Estimates, from a fitted model

Table. ML-estimated Debye temperature [kelvins].
Sr0.85Eu0.15Mn2P2: 322
Au₄Si: 151
In₀.₁₆Al₀.₈₄P: 462
CoPSe3: 197
As₂Bi₅Br₃I₂S₈: 159
RuSi₂: 600
N₂NdNi: 406
ErGe₁₀Mn₂: 366
CdNi₃N₀.₈C₀.₂: 327
Ge₄Pd₄Tb₃: 287
Co23Ge6: 378
Fe₂Ni₅Ta: 404
Al₂₀Pt₂Y: 429
CeScSi₂₂Ta₂: 513
Ba₃CaO₁₂W₂Zn₂: 358
Y3Cr2B2N3: 514